{"formula": "CdCu2GeTe2Se2", "sg": "C2", "xc": "ML-r²SCAN+rVV10", "mean lattice thermal conductivity with one isotope of each element at 300 K by the Boltzmann equation in r2SCAN [W/(m K)]": 3.9}
{"formula": "AgYS2", "sg": "I41md", "case": "at 300 K", "xc": "ML-r2SCAN", "isotopically pure lattice thermal conductivity [W/(m K)]": 1.20}
{"formula": "CaBa4O5", "sg": "I4/m", "case": "at 300 K", "xc": "ML-r2SCAN", "isotopically pure lattice thermal conductivity [W/(m K)]": 1.84}
{"formula": "Sr3PCl3", "sg": "Pm-3m", "case": "at 300 K", "xc": "ML-r²SCAN+rVV10", "isotopically pure lattice thermal conductivity [W/(m K)]": 2.98}
{"formula": "iron(III) antimonate", "sg": "Cmcm", "case": "at 300 K", "xc": "ML-r²SCAN+U", "isotopically pure lattice thermal conductivity [W/(m K)]": 15.4}
{"formula": "KCsS", "sg": "R-3", "case": "at 300 K", "xc": "ML-r²SCAN+rVV10", "isotopically pure lattice thermal conductivity [W/(m K)]": 1.01}
{"formula": "ZrI2", "sg": "P63/mmc", "case": "temperature: 300", "xc": "ML-r²SCAN+rVV10", "mean lattice thermal conductivity with one isotope of each element at 300 K by the Boltzmann equation in r2SCAN [W/(m K)]": 10.1}
{"formula": "MgBe3Ti4S8Cl8", "sg": "Cc", "case": "temperature: 300", "xc": "ML-r2SCAN", "mean lattice thermal conductivity with one isotope of each element at 300 K by the Boltzmann equation in r2SCAN [W/(m K)]": 1.59}
{"formula": "CuMn2As2O8", "sg": "P-1", "case": "at 300 K", "xc": "ML-r²SCAN+U", "isotopically pure lattice thermal conductivity [W/(m K)]": 5.8}
{"formula": "RbSb2Se4", "sg": "P-1", "xc": "ML-r2SCAN", "mean lattice thermal conductivity with one isotope of each element at 300 K by the Boltzmann equation in r2SCAN [W/(m K)]": 0.55}
{"formula": "CeTe2O6", "sg": "P21/c", "case": "temperature: 300", "xc": "ML-r²SCAN+rVV10", "mean lattice thermal conductivity with one isotope of each element at 300 K by the Boltzmann equation in r2SCAN [W/(m K)]": 2.16}
{"formula": "In12Tb2Ra3Se25", "sg": "Pc", "xc": "ML-r2SCAN", "mean lattice thermal conductivity with one isotope of each element at 300 K by the Boltzmann equation in r2SCAN [W/(m K)]": 0.36}
{"formula": "InMg2CuSe4", "sg": "I-42m", "case": "temperature: 300", "xc": "ML-r²SCAN+rVV10", "mean lattice thermal conductivity with one isotope of each element at 300 K by the Boltzmann equation in r2SCAN [W/(m K)]": 6.6}
{"formula": "GdKSb4O12", "sg": "C2/c", "case": "at 300 K", "xc": "ML-r2SCAN", "isotopically pure lattice thermal conductivity [W/(m K)]": 3.05}
{"formula": "AgAsP2Se6", "sg": "R-3", "xc": "ML-r²SCAN+rVV10", "mean lattice thermal conductivity with one isotope of each element at 300 K by the Boltzmann equation in r2SCAN [W/(m K)]": 0.58}
{"formula": "Sr2V3PO12", "sg": "C2/c", "case": "at 300 K", "xc": "ML-r2SCAN", "isotopically pure lattice thermal conductivity [W/(m K)]": 1.56}